| formula | method | result |
|---|---|---|
| Fm-3m TbTe(100) on P63/mmc C(0001) | ML-r2SCAN+rVV10 | work function difference (TbTe minus C) -1.03 eV |
| WN(10-12) on top of WC(10-10) | ML-r2SCAN+rVV10 | work function difference (WN minus WC) -1.13 eV |
| Li(110) on top of NdSr(110) [Pm-3m] | ML-r2SCAN+rVV10 | work function difference (Li minus NdSr) 0.31 eV |
| β-MoTe2(001) on top of Ta2C(0001), lattice match 2 | ML-r2SCAN+rVV10 | work function difference (MoTe2 minus Ta2C) -0.30 eV |
| Pm-3m ZrIr3(100) on Pm-3m NiAl(110), fit 2 | ML-r2SCAN+rVV10 | work function difference (ZrIr3 minus NiAl) 0.19 eV |
| Be(0001) on top of Ta3AlC2(0001) | ML-r2SCAN+rVV10 | work function difference (Be minus Ta3AlC2) 0.40 eV |
| ZrTe2(0001) on top of MnPt(101) | ML-r2SCAN+rVV10 | work function difference (ZrTe2 minus MnPt) 0.03 eV |
| Pd2Si(0001) on top of Co2Si(100) | ML-r2SCAN+rVV10 | work function difference (Pd2Si minus Co2Si) 0.42 eV |
| Ti5Se4(110) on top of TiSe(10-10) | ML-r2SCAN+rVV10 | work function difference (Ti5Se4 minus TiSe) -0.38 eV |
| WN(10-12) on top of TaN(11-20) [P-62m] | ML-r2SCAN+rVV10 | work function difference (WN minus TaN) -1.48 eV |
| Bi(0001) on top of TiSi2(010) [Fddd], lattice match 2 | ML-r2SCAN+rVV10 | work function difference (Bi minus TiSi2) -0.35 eV |
| Pm-3m TbHg(110) on Fm-3m Ir(110) | ML-r2SCAN+rVV10 | work function difference (TbHg minus Ir) -1.40 eV |
| Pd20Te7(11-20) on top of TaB2(10-12) | ML-r2SCAN+rVV10 | work function difference (Pd20Te7 minus TaB2) 0.80 eV |
| MoP(10-11) on top of Th(100) | ML-r2SCAN+rVV10 | work function difference (MoP minus Th) 0.83 eV |
| Os(10-10) on top of BaNbO3(100) | ML-r2SCAN+rVV10 | work function difference (Os minus BaNbO3) 2.76 eV |
| hexagonal Co(10-10) on top of WSi2(110), lattice match 4 | ML-r2SCAN+rVV10 | work function difference (Co minus WSi2) 0.58 eV |